Learned estimates of DFT results for known or invented materials (not first-principles results):

When Sr2CaMg3O6 in R32 is calculated with ML-r2SCAN meta-GGA, the ion-clamped dielectric constant is 3.3.